Machine-learning estimates, not calculations

| compound | space group | case | functional | remark | result |
|---|---|---|---|---|---|
| LaAlO3 | - | interstitial Mn atom carrying total charge +2, rhombohedral | surrogate r2SCAN | - | migration barrier 1.64 eV |
| Si-I | - | complex of a Se_Si substitution and interstitial sodium | ML-predicted HSE06 | - | equilibrium binding energy at mid-gap 0.15 eV |
| zinc-blende InP | F-43m | complex of an I_P substitution and a Si_P substitution | ML-predicted HSE06 | - | binding energy of the neutral pair 1.61 eV |
| monoclinic HfO2 | - | N at an O site beside a Li_Hf substitution | ML-estimated HSE06 | - | charge-neutral pair binding energy 4.09 eV |
| bixbyite In2O3 | - | molybdenum replacing an indium atom paired with sodium replacing an indium atom | estimated HSE06 | shallow levels aren't counted | +2/+1 charge-state transition energy above the VBM 0.15 eV |
| cubic BAs | F-43m | vacancy on the arsenic site beside arsenic in place of one boron atom | ML-predicted HSE06 | shallow levels aren't counted | thermodynamic +1/0 level above the valence band 1.03 eV |
| CuAu-I ordered InGaAs2 | P-4m2 | nearest-neighbor pair of Hf replacing an In atom and Ca replacing an In atom, an ordered alloy | estimated HSE06 | - | complex binding energy, Ca_In(-1) + Hf_In(+1) → Ca_In–Hf_In(0) 0.28 eV |
| α-Al2O3 | - | Zr replacing an Al atom next to a Co interstitial | ML-HSE06 | shallow levels aren't counted | ε(+3/+2) − E_V 2.7 eV |
| crystalline InGaZnO4, with Ga and Zn ordered in rows | - | Na at a Ga site next to Re on the Ga site | ML-predicted HSE06 | - | neutral binding energy 5.07 eV |
| zinc-blende CdTe | F-43m | one Sn atom in place of a host Cd atom next to a vacant Cd site | surrogate HSE06 | shallow levels aren't counted | transition level above valence band (0/-2) 1.42 eV |
| beta-Ga2O3 | C2/m | single As atom replacing O adjacent to one Ge atom in place of a host Ga atom | estimated HSE06 | - | binding energy (attraction positive) for As_O(+3) + Ge_Ga(+1) → As_O–Ge_Ga(+4) -1.16 eV |
| α-quartz GeO2 | - | O vacancy next to the Cu-on-Ge substitution | ML-HSE06 | - | complex binding energy, Cu_Ge(-1) + v_O(+1) → Cu_Ge–v_O(0) 3.85 eV |
| monoclinic ZrO2 | P21/c | 1NN complex of one Be atom in an interstitial position with F substituting for O | ML-estimated HSE06 | - | binding energy (Fermi level at the conduction band's bottom) 0.52 eV |
| bulk hexagonal BN | - | Na_B-Zn_B pair | ML-estimated HSE06 | shallow levels aren't counted | transition level above valence band (-1/-2) 3.05 eV |
| zinc-blende GaAs | - | Hf_Ga-Li_i pair | ML-estimated HSE06 | - | neutral-state association energy -0.01 eV |
| 4H-SiC | - | one Ga atom in place of a host Si atom with a single N interstitial as its nearest neighbour | estimated HSE06 | shallow levels aren't counted | 0/-1 charge-state transition energy above the VBM 1.75 eV |